crystal; method; unrelaxed W_sep [J/m2]
NiSi2(111) contact to single-layer WSSe (S side down); ML-r²SCAN+rVV10; 0.4
monolayer phosphorene on Pd(100); ML-r²SCAN+rVV10; 3.1
TiC(100) contact to single-layer α-In2Se3 (octahedral In down); ML-r²SCAN+rVV10; 0.6
PdTe2 contact to single-layer BiOI; ML-r²SCAN+rVV10; 0.2